IrBiTe (Pca2_1, No. 29) by ML-r²SCAN -> estimated least direct gap with spin-orbit coupling 0.69 eV
double perovskite Ca3WO6(001) covered by cubic ZnSe(110) by ML-r2SCAN+rVV10 with HSE06 band edges -> conduction offset (film less substrate) -0.07 eV
MgAg2Co (Fm-3m, No. 225) by ML-r²SCAN -> mean sound speed 2.32 km/s
Zr5Si2P2 (Cmmm, No. 65) by ML-r²SCAN -> width of hyperbolic range 0.000 eV